ML estimates for real and hypothetical materials (not calculations)

When Pnma SrY₂O₄ (101) with an Im3̄m Fe (110) overlayer, fit 3 is calculated with ML-r2SCAN+rVV10 with HSE06 band edges (remark: this method failed a lab check), the n-type Schottky barrier is 1.70 eV.
We ran ML-r2SCAN+rVV10 with HSE06 band edges on P3̄m1 CaCd₂As₂ (0001) with a Pm3̄m RuAl (110) overlayer (remark: this method failed a lab check) and found that its n-type Schottky barrier is 0.37 eV.
When Pm3̄m SrTiO₃ (110) with a Pm3̄m AuZn (110) overlayer is calculated with ML-r2SCAN+rVV10 with HSE06 band edges (remark: this method failed a lab check), the n-type Schottky barrier is 0.23 eV.
When P6₃mc CdS (101̄0) with a Cmcm CrB (010) overlayer, fit 4 is calculated with ML-r2SCAN+rVV10 with HSE06 band edges (remark: this method failed a lab check), the n-type Schottky barrier is 0.24 eV.
When I4₁/amd Mg₂NF (001) with an I4/mmm Pt₂Si (112) overlayer is calculated with ML-r2SCAN+rVV10 with HSE06 band edges (remark: this method failed a lab check), the n-type Schottky barrier is 2.02 eV.
We ran ML-r2SCAN+rVV10 with HSE06 band edges on C2/c Lu₂SiO₅ (201̄) with a Pnma NiSi (111) overlayer (remark: this method failed a lab check) and found that its n-type Schottky barrier is 2.40 eV.
We ran ML-r2SCAN+rVV10 with HSE06 band edges on F4̄3m ZnS (110) with a Cmcm Pd₃Te₂ (010) overlayer (remark: this method failed a lab check) and found that its n-type Schottky barrier is 1.74 eV.
When F4̄3m ScPtSb (110) with a Pm3̄m ScPd₃ (111) overlayer is calculated with ML-r2SCAN+rVV10 with HSE06 band edges (remark: this method failed a lab check), the n-type Schottky barrier is 0.85 eV.
When P3m1 CuScS₂ (112̄0) with a P6₃/mmc Hf (0001) overlayer is calculated with ML-r2SCAN+rVV10 with HSE06 band edges (remark: this method failed a lab check), the n-type Schottky barrier is 0.36 eV.
We ran ML-r2SCAN+rVV10 with HSE06 band edges on Imma Ca₃GeO (001) with a Pm3̄m ScRh₃ (110) overlayer (remark: this method failed a lab check) and found that its n-type Schottky barrier is 0.78 eV.
When F4̄3m GaAs (110) with a P6₃/mmc Mg (101̄0) overlayer is calculated with ML-r2SCAN+rVV10 with HSE06 band edges (remark: this method failed a lab check), the n-type Schottky barrier is 0.71 eV.
When Fm3̄m HfO₂ (111) with an I4/mmm TiAl₃ (112) overlayer is calculated with ML-r2SCAN+rVV10 with HSE06 band edges (remark: this method failed a lab check), the n-type Schottky barrier is 1.43 eV.
We ran ML-r2SCAN+rVV10 with HSE06 band edges on P3₂21 SiO₂ (101̄0) with a P6̄m2 WN (0001) overlayer (remark: this method failed a lab check) and found that its n-type Schottky barrier is 3.25 eV.
When P2₁2₁2 As₂SO₆ (001) with a C2/m TaSb₂ (001) overlayer is calculated with ML-r2SCAN+rVV10 with HSE06 band edges (remark: this method failed a lab check), the n-type Schottky barrier is 2.68 eV.
We ran ML-r2SCAN+rVV10 with HSE06 band edges on P4₂/mbc PdSe (100) with an Im3̄m W (110) overlayer (remark: this method failed a lab check) and found that its n-type Schottky barrier is 0.21 eV.
We ran ML-r2SCAN+rVV10 with HSE06 band edges on C2/m TaSb2(001) on P21/c La2SiO5(010), fit 2 (remark: this method failed a lab check) and found that its n-type Schottky barrier is 1.86 eV.
We ran ML-r2SCAN+rVV10 with HSE06 band edges on P3̄m1 HfS₂ (0001) with a Cmcm NbB (010) overlayer (remark: this method failed a lab check) and found that its n-type Schottky barrier is 0.23 eV.
We ran ML-r2SCAN+rVV10 with HSE06 band edges on P4₂/mnm MgF₂ (100) with a P2₁3 CoSi (110) overlayer (remark: this method failed a lab check) and found that its n-type Schottky barrier is 2.98 eV.
When F4̄3m CdTe (110) with a P6̄m2 NbN (101̄0) overlayer is calculated with ML-r2SCAN+rVV10 with HSE06 band edges (remark: this method failed a lab check), the n-type Schottky barrier is 0.81 eV.
When R3̄m CdCN₂ (011̄2) with a Fd3̄m ScNi₂ (110) overlayer is calculated with ML-r2SCAN+rVV10 with HSE06 band edges (remark: this method failed a lab check), the n-type Schottky barrier is 1.63 eV.
When I4/mmm Bi₂O₂Te (101) with a Fm3̄m Pt (111) overlayer is calculated with ML-r2SCAN+rVV10 with HSE06 band edges (remark: this method failed a lab check), the n-type Schottky barrier is -0.26 eV.
When I4/mmm Sr₂ZnN₂ (001) with a Fm3̄m Ni (100) overlayer is calculated with ML-r2SCAN+rVV10 with HSE06 band edges (remark: this method failed a lab check), the n-type Schottky barrier is 0.99 eV.
When P6₃/mmc K₃Sb (101̄1) with a Fm3̄m InTe (110) overlayer is calculated with ML-r2SCAN+rVV10 with HSE06 band edges (remark: this method failed a lab check), the n-type Schottky barrier is 0.29 eV.
We ran ML-r2SCAN+rVV10 with HSE06 band edges on Fd3̄m ZnAl₂S₄ (110) with a Fm3̄m Pt (111) overlayer (remark: this method failed a lab check) and found that its n-type Schottky barrier is 1.44 eV.